compound, space group, case, functional, remark, result
C8H11SiO7, P-1, "(1-10) surface, from the bulk band edges", ML-HSE06, -, ionization potential (IP) 6.62 eV
Zr₃Ca₂Ga₃ intermetallic, P6₃/mcm, (101̄1) slab, ML-r2SCAN, -, work function φ 3.08 eV
Co₂Ag₃BiPd intermetallic, P3̄1m, (0001) slab, ML-r2SCAN, -, specific surface energy 0.70 J/m^2
SrCa₃O₄ (strontium calcium oxide), Cmmm, -, ML-r2SCAN, -, predicted band gap 4.01 eV
amorphous Ge66Te30S4, -, -, ML-r2SCAN, a learned potential made the glass, dielectric constant κ (static) 27.5
CsIn3Se5, Pnn2, -, ML-r2SCAN+rVV10, -, bulk modulus 23.6 GPa
"a-Se-Te-Sr (36 at.% Te and 13 at.% Sr, balance Se)", -, -, ML-r2SCAN+rVV10, a learned potential made the glass, formation energy per atom (E_form) -0.25 eV per atom
YScNiRh intermetallic, F4̄3m, -, ML-r2SCAN, -, G-modulus 33.6 GPa
LiCrV₄O₁₂ (lithium chromium vanadium oxide), C2/c, at 300 K, ML-r2SCAN+U, -, isotopically pure lattice thermal conductivity 2.49 W/mK
Mg2Hg4Te3Se3, P1, -, ML-r2SCAN, -, high-frequency dielectric constant ε∞ (r2SCAN) 8.9
Na3Ba3GaAs4, P63mc, As vacancy, ML-r2SCAN with HSE06 band edges, further charges may be stable, donor level (+1/0) above Ev 1.10 eV
Ba₂InF₇ (barium indium fluoride), Pnma, at 300 K, ML-r2SCAN, -, isotopically pure lattice thermal conductivity 1.13 W/mK
C₆H₁₀ClNO, C2/c, -, ML-HSE06, -, predicted band gap 5.27 eV
NbHSe2, R3m, -, ML-r2SCAN+rVV10, -, ΔHf -0.84 eV per atom
C₃₂H₃₄W₄I₂, C2/c, -, ML-r2SCAN+rVV10, -, CBM effective mass 6.4 m_0
amorphous titanium silicon lanthanum oxide (Ti₀.₆₁Si₀.₃₂La₀.₀₇O₁.₉₆₅), -, -, ML-r2SCAN, a learned potential made the glass, predicted Eg including tail states 3.00 eV